Rough figures, taken from calculations and perturbed at random

We ran approximate DFT-HSE06 on a Mg_Al-Va_Al pair in rhombohedral LAO [No. 167] (remark: the host may rearrange around Mg_Al–v_Al(+2); the host may rearrange around v_Al(+2); a lower state of v_Al(+2) may be missing) and found that its binding energy (positive if they attract) (Mg_Al(0) + v_Al(+2) → Mg_Al–v_Al(+2)) is 0.62 eV.

When a La_Hf-P_Si pair in hafnium silicate (HfSiO4) [No. 141] is calculated with approximate DFT-HSE06, the transition level above valence band (+1/0) is -0.12 eV.